Surrogate-model predictions

Compound & Theory & Remark & Work of separation (WoS) [J m⁻²] \\
\hline
K$_2$O (110)/As$_2$Te$_3$ (201) stack & surrogate r2SCAN+rVV10 & - & 0.55 \\
In$_4$Se$_3$ (100)/NaLuS$_2$ (10$\bar{1}$4) stack & surrogate r2SCAN+rVV10 & - & 0.72 \\
ZrB$_{12}$ (100)/BaAg$_5$ (11$\bar{2}$1) stack & surrogate r2SCAN+rVV10 & - & 2.16 \\
Ti (0001)/KLaO$_2$ (10$\bar{1}$4) stack & surrogate r2SCAN+rVV10 & this method failed a lab check: work of separation & 1.27 \\
Bi$_2$MgO$_6$ (100)/SrZnF$_4$ (101) stack & surrogate r2SCAN+rVV10 & - & 1.02 \\
body-centered cubic W (100)/Ca$_2$V$_2$O$_7$ (101) stack & surrogate r2SCAN+rVV10 & this method failed a lab check: work of separation & 2.09 \\
Cmcm Hf3AlN(001) on Fm-3m Ca(111) & surrogate r2SCAN+rVV10 & - & 1.69 \\
I-42d CuInTe2(103) on P-3m1 ZrS2(0001) & surrogate r2SCAN+rVV10 & - & 0.28 \\